monoclinic Te2O (space group P21) / ML-r2SCAN+rVV10 / zero point energy 34.7 meV/atom
tetragonal C2PdO4 (space group P4/ncc) / ML-DFT-r2SCAN / zero point energy 114 meV/atom
monoclinic Mo2Nb2CrO14 (space group Cm) / ML-DFT-r2SCAN / zero point energy 73.6 meV/atom
HfIn4C4 (space group P-3m1) / ML-DFT-r2SCAN / zero point energy 56.4 meV/atom
hexagonal Rh3Ni3Zr2 (space group P-6m2) / ML-DFT-r2SCAN / zero point energy 32.1 meV/atom
monoclinic Sn4Be4SbAsP6 (space group C2) / ML-DFT-r2SCAN / zero point energy 52.0 meV/atom
hexagonal Sb2Cr3Si (space group P63/mmc) / ML-DFT-r2SCAN / zero point energy 34.2 meV/atom
orthorhombic AuCrF (space group Pmn21) / ML-DFT-r2SCAN / zero point energy 34.0 meV/atom
Ba2LuO3 (space group Immm) / ML-DFT-r2SCAN / zero point energy 37.9 meV/atom
orthorhombic NH4Cd2F5 (space group Pnma) / ML-DFT-r2SCAN / zero point energy 136 meV/atom
Zn2V2O7 (space group C2/m) / ML-DFT-r2SCAN / zero point energy 69.1 meV/atom
orthorhombic ThSr2H8 (space group Immm) / ML-DFT-r2SCAN / zero point energy 127 meV/atom
CuCr2Te4 (space group P2/m) / ML-DFT-r2SCAN / zero point energy 24.7 meV/atom
pyrochlore thulium digermanate / ML-DFT-r2SCAN / zero point energy 71.7 meV/atom
Ac2TbTaV2O15 (space group Cm) / ML-r2SCAN+U / zero point energy 67.8 meV/atom
rhombohedral AlB4 (space group R-3) / ML-DFT-r2SCAN / zero point energy 111 meV/atom